Properties predicted by machine learning (not calculations).

| Crystal | Space group | Case | Functional | Remark | Result |
|---|---|---|---|---|---|
| Fe6CoGa | P4/mmm | - | ML-r2SCAN | - | magnetic moment 2.191 μ_B/atom |
| K2Be3Cd3Ni2O10 | P-1 | for T = 300 K | ML-r2SCAN | - | heat-capacity-weighted anharmonic phonon linewidth as a percentage of frequency 2.97 |
| Hf2NiSi3 | P6_3/mmc | - | ML-r2SCAN | - | C_abs/V of a small sphere in water (700–1350 nm) 4.45 μm²/μm³ |
| ScRhAl3 | Pnma | - | ML-r2SCAN | - | plasmonic FOM (−Re ε/Im ε) at 633 nm 0.11 |
| Zr3In | P4/mmm | - | ML-r2SCAN | - | Im ε_inter at ħω = 0.75 eV 55 |
| LuGaPb2N2Cl8 | P4/mmm | - | ML-r²SCAN shifted to the HSE06 gap + spin-orbit coupling | - | energy at which direct absorption first reaches 1 per micrometre 3.48 eV |
| AgSb3S5 | C2/m | - | ML-r²SCAN + spin-orbit coupling | - | CB spin-splitting coefficient α 0.0000 eV Å |
| Na4Pu3AsO8 | R-3m | - | ML-r²SCAN shifted to the HSE06 gap | - | no(589 nm) 2.42 |
| LaMgPd5P2 | P4/mmm | - | ML-r2SCAN | - | lowest plasma frequency ωp 2.92 eV |
| Ca3PrBi3 | P2_13 | - | ML-r²SCAN+rVV10 | 4f levels left out | estimated energy gap including spin-orbit interaction 0.40 eV |
| LaPd2VO6 | P42/mcm | - | ML-r2SCAN | - | magnetic moment 0.000 μ_B/atom |
| RbSr6B3Pb2O13 | C2/m | - | ML-r2SCAN | - | estimated volume deformation potential of the band gap aV 1.20 eV |
| SrNi3O6 | Cmmm | - | ML-r2SCAN | - | transverse sound velocity 3.48 km/s |
| La4PtCu3 | R-3m | - | ML-r2SCAN | - | estimated energy gap including spin-orbit interaction 0.00 eV |
| Ca2MnTiO6 | Fm-3m | - | ML-r²SCAN+U and HSE06 | - | normal-incidence reflectivity from ε∞ 0.167 |
| LaSc6Ni2Sn2Pd11 | Im-3m | - | ML-r2SCAN | - | plasmonic FOM (−Re ε/Im ε) at 633 nm 0.16 |